rock-salt MgTe, neutral Mg monovacancy, Mg-rich conditions / ML-r2SCAN+rVV10 / ΔEf without atomic relaxation 3.22 eV
RbHIF₇ (P1̄), neutral H monovacancy, H-rich conditions / ML-r2SCAN / ΔEf without atomic relaxation 3.45 eV
Ti15Al4In2Ga13 (P4/mmm), neutral Ti vacancy, Ti-rich / ML-r2SCAN / ΔEf without atomic relaxation 1.78 eV
Na₄MoSe₅ (P1), neutral Na monovacancy, Na-rich conditions / ML-r2SCAN / ΔEf without atomic relaxation 2.87 eV
ordered AlSb₀.₁₂₅As₀.₈₇₅ (F4̄3m), neutral As monovacancy, As-rich conditions / ML-r2SCAN+rVV10 / ΔEf without atomic relaxation 4.62 eV
Ca2Nb5O9 (P4/mmm), neutral Nb vacancy, Nb-rich / ML-r2SCAN / ΔEf without atomic relaxation 3.81 eV
SrScIn (P6̄2m), neutral Sr monovacancy, Sr-rich conditions / ML-r2SCAN / ΔEf without atomic relaxation 2.33 eV
Sr₃Ni₂B₂N₃ (I4/mmm), neutral Ni monovacancy, Ni-rich conditions / ML-r2SCAN / ΔEf without atomic relaxation 1.59 eV
Pd₂CrTe₃ (C2/m), neutral Cr monovacancy, Cr-rich conditions / ML-r2SCAN+rVV10 / ΔEf without atomic relaxation 1.58 eV
Sr3In7Ga4 (C2/m), neutral Ga vacancy, Ga-rich / ML-r2SCAN / ΔEf without atomic relaxation 0.72 eV
MgAl₂SnO₆ (Pna2₁), neutral O monovacancy, O-rich conditions / ML-r2SCAN / ΔEf without atomic relaxation 5.8 eV
Ca₁₀Y₄Ge₂Sb₇As₃ (Amm2), neutral Ge monovacancy, Ge-rich conditions / ML-r2SCAN / ΔEf without atomic relaxation 1.76 eV
HfOsSi (Ima2), neutral Os vacancy, Os-rich / ML-r2SCAN / ΔEf without atomic relaxation 2.19 eV
W₂Se₃O (P3m1), neutral Se monovacancy, Se-rich conditions / ML-r2SCAN+rVV10 / ΔEf without atomic relaxation 3.32 eV
Ta₅O₄ (P2₁/c), neutral Ta monovacancy, Ta-rich conditions / ML-r2SCAN / ΔEf without atomic relaxation 2.35 eV
Co2HgSnTe4 (I-42m), neutral Hg vacancy, Hg-rich / ML-r2SCAN+rVV10 / ΔEf without atomic relaxation 0.84 eV
YSb2 (Cmce), neutral Sb vacancy, Sb-rich / ML-r2SCAN+rVV10 / ΔEf without atomic relaxation 1.38 eV
WSn₂ (I4/mcm), neutral Sn monovacancy, Sn-rich conditions / ML-r2SCAN / ΔEf without atomic relaxation 2.31 eV
Nb5Cu4Sc4 (I4/m), neutral Nb vacancy, Nb-rich / ML-r2SCAN / ΔEf without atomic relaxation 2.43 eV
CaNb₄O₁₁ (P6₃22), neutral Nb monovacancy, Nb-rich conditions / ML-r2SCAN / ΔEf without atomic relaxation 19.9 eV
Na₂CuVSe₄ (Fddd), neutral vanadium monovacancy, V-rich conditions / ML-r2SCAN+rVV10 / ΔEf without atomic relaxation 6.4 eV
Sc₇SiSe₅ (Cmcm), neutral Sc monovacancy, Sc-rich conditions / ML-r2SCAN / ΔEf without atomic relaxation 1.01 eV
Hf₂C (Pnnm), neutral Hf monovacancy, Hf-rich conditions / ML-r2SCAN / ΔEf without atomic relaxation 5.4 eV
Ba₃PtAs (P2₁/c), neutral As monovacancy, As-rich conditions / ML-r2SCAN / ΔEf without atomic relaxation 3.08 eV